Crystal; Space group; Method; High-frequency dielectric constant ε_∞
K2Y2USe6; C2/m; ML-HSE; 4.71
Bi2 O2 S3 Sr2; C2/m; ML-HSE; 6.86
Ge3 Hf3 O16 Zn4; P1; ML-r²SCAN; 3.94
Mg3Sc2Si6O18; Cc; ML-r²SCAN; 2.76
Mg1 O24 S6 Sn2 Zn1; R3; ML-HSE; 2.54
Br2 Ca1 O6; Cc; ML-HSE; 2.74
RaCa6As4O17; R-3m; ML-HSE; 3.10
Ca1 Cl4 Mn1; P2/c; ML-r2SCAN+U+rVV10 and HSE06; 2.96
Mn3 O8 Pb1; P6_3mc; ML-r2SCAN+U and HSE06; 6.33
Au5 Br1 Cs6; C2/m; ML-HSEsol; 3.84
Ag8 O33 P9 Zn1 Zr1; P2; ML-HSE; 4.32
Ca1 Mg1 O6 Pb2; P2/c; ML-r²SCAN; 4.74